Machine-learning estimates, not calculations

1. baddeleyite-type HfO2, As-Sc pair (AsO–ScHf): ML-predicted hybrid DFT (HSE06) binding energy (positive if they attract) (Fermi level at the host's own trapped hole's level) 1.64 eV